A fitted model's guesses

| Formula | Space group | Case | Theory | Remark | Result |
|---|---|---|---|---|---|
| Cs3BiCl6 (cesium hexachlorobismuthate(III)) | C2/c, monoclinic | - | ML-r²SCAN shifted to the HSE06 gap + spin-orbit coupling | - | theoretical maximum power conversion efficiency of a 0.5 μm thick solar cell from direct absorption 0.3 % |
| Sr2Pd17 | R-3m, rhombohedral | - | ML-r2SCAN meta-GGA | - | ε″ (interband, 0.5 eV) 109 |
| La2Y13Mg12Sc4Ru | P-4m2, tetragonal | - | ML-r2SCAN meta-GGA | - | DOS at EF 0.95 per eV per atom |
| InAlN2 | I-42d, tetragonal | C incorporated on the In sublattice, in the growth that favours it most | ML-r²SCAN with HSE06 band edges | further charges may be stable | charge-state +1 formation energy (EF at the VB maximum) 1.45 eV |
| K2ThS3 | Pnma, orthorhombic | - | ML-r²SCAN + spin-orbit coupling | - | spin splitting of the conduction band 0.0 meV |
| Ca3Pd7Ag2 | R-3m, rhombohedral | - | ML-r2SCAN meta-GGA | - | K 105 GPa |
| KAgAu2 | P4/mmm, tetragonal | - | ML-r2SCAN meta-GGA | - | E-modulus 46.4 GPa |
| Ag2TiTeO6 | R3 | - | ML-r2SCAN meta-GGA | - | phonon free energy Fph(1000 K) -267 meV atom⁻¹ |